Estimated by a model fitted to DFT

surrogate r²SCAN+rVV10 run on Pm-3m TiTc(111) on Pm-3m MgPd(110) finished: work of separation = 2.83 J/m2
surrogate r²SCAN+rVV10 run on Pm-3m Pd3Sn(100) on P63/mmc LiO(10-12) (remark: this method failed a lab check: work of separation) finished: work of separation = 1.54 J/m2
surrogate r²SCAN+rVV10 run on TiTc(100) [Pm-3m]/P(010) [Cmce] stack (remark: this method failed a lab check: work of separation) finished: work of separation = 4.86 J/m2
surrogate r²SCAN+rVV10 run on Pm-3m Ba3SnO(110) on P63/mmc Mg(10-10) finished: work of separation = 0.84 J/m2